The numbers that follow are not calculations or measurements: all are machine-learned estimates of what the specified method would give. Some random noise has been added.

At the ML-r²SCAN+rVV10 level, the impurity-modified work of separation for a layer of Na(110) on a substrate of bixbyite-type Sc2O3(110) with Cl at a dose of 8.8e14 cm^-2 sandwiched between them (remark: this method failed a lab check: a work of adhesion's change between two substrates) is about 0.74 J/m².
For a Co–B defect pair (Co_Ti–B_i) in rutile TiO2 (#136), the binding energy (positive if they attract) (between neutral defects) at the ML-HSE06 level of theory is about 3.1 eV.
Result for a N monovacancy neighboring vanadium in an interstitial position in GaN, ML-HSE06 level, complex binding energy for neutral pair from neutral constituents (isolated defects minus complex): about 2.7 eV.
For the energy of segregation (dopant at the optimal interface site minus dopant in the semiconductor) for Nb3Rh on Si(110) with one O atom in an interstitial position at the interface (remark: an idealized interface), the ML-r²SCAN value is -1.1 eV.
System: substitutional tantalum on the lanthanum site next to an oxygen vacancy in rhombohedral LaAlO₃; functional: ML-HSE06; binding energy (positive if they attract) (between neutral defects): 0.6 eV.
As for a vacancy with one In and three Ge on neighbouring lattice sites in diamond cubic silicon, the total binding energy (fully separated minus clustered, neutral charge states throughout) with ML-HSE06 comes out at about 3.6 eV.
Estimated dopant segregation energy (best interface site relative to the semiconductor interior, negative if the interface is preferred) for a substitutional Te atom sitting between the Ca5Ge3 film and the Si(110) surface (remark: an idealized interface) (ML-r²SCAN): -2.5 eV.
For the E_b (positive if bound) for neutral defects for the As-C pair (As_Ge–C_i) in diamond-cubic Ge, the ML-HSE06 value is about 1.3 eV.
If ML-HSE06 is used for a F–Ba defect pair (F(Si)–Ba(Si)) in Si, the resulting association energy (neutral defects, isolated defects minus complex) is 3.5 eV.
In ML-HSE06, the association energy (> 0 is attractive) for neutral defects associated with Fe on Si's site next to interstitial Pt in zinc-blende SiGe (F-43m, an ordered alloy) is about 1.61 eV.
Checked the ML-HSE06 capture energy (drop in energy on adding one neutral interstitial to the neutral cluster) for a vacant site bordered by one As in substitutional positions in diamond-cubic Ge (Fd-3m) with a single vanadium interstitial attached and got about 3.59 eV.
Note on Si-I containing Zr at an interstitial site attached to the S2V complex: attachment energy (one extra neutral interstitial joining a neutral cluster, positive if bound) with ML-HSE06 is 2.8 eV.
The ML-HSE06 value of the binding energy (positive if they attract) (between neutral defects) for the complex formed by carbon substituting for sulfur and fluorine substituting for sulfur in cubic ZnS is 3.4 eV.
Here the E_bind (positive if bound) for neutral defects for tungsten at an interstitial site paired with cobalt replacing titanium in rutile (TiO₂) is given by ML-HSE06 as 3.3 eV.
Our ML-HSE06 estimate of the binding energy of the complex (isolated defects minus complex) for neutral defects for a Re–F defect pair (ReZr–FO) in monoclinic ZrO2 (P21/c) is 3.8 eV.
If ML-r²SCAN is used for one O atom in an interstitial position at the junction of Ni3Ge and Si(110) (remark: an idealized interface), the resulting segregation energy (best interface site versus semiconductor bulk, negative values favour pile-up) is -0.85 eV.
Note on an interstitial Ta atom neighboring Ge replacing In in cubic indium(III) oxide: Eb (neutral pair from neutral constituents, energy released on pairing) with ML-HSE06 is about 0.28 eV.
The ML-HSE06 prediction for the E$_{b}$ for neutral pair from neutral constituents (positive means attraction) of the complex formed by a vanadium interstitial defect and a zirconium interstitial defect in tungstenite (WS$_{2}$) (P6$_{3}$/mmc) is 1.1 eV.
